formula & space group & system & theory & work function Φ [eV] \\
\hline
(511)-oriented Y$_4$Zr$_6$Ga$_2$N$_5$ surface & C2/m, no. 12 & - & ML-GGA-PBEsol & 3.33 \\
(011)-oriented Ho$_6$Co$_2$Al surface & Immm, no. 71 & - & ML-r²SCAN & 3.40 \\
(110)-oriented Cu$_3$ZnS$_4$ surface & P$\bar{4}$3m, no. 215 & - & ML-r2SCAN+D4 & 5.90 \\
GaZr5S8 & C2/m & (100) surface & ML-r²SCAN & 4.20 \\
(31$\bar{2}$)-oriented Hf$_4$N$_5$ surface & C2/m, no. 12 & - & ML-r²SCAN & 2.51 \\
Y10Si3Sb3 & P-62m & (10-10) surface & ML-r²SCAN & 3.80 \\
Ni5Rh6 & P-1 & (01-1) surface & ML-r2SCAN+rVV10 & 5.03 \\
(011)-oriented CaCu$_2$P$_4$ surface & Fddd, no. 70 & - & ML-r2SCAN+rVV10 & 4.27 \\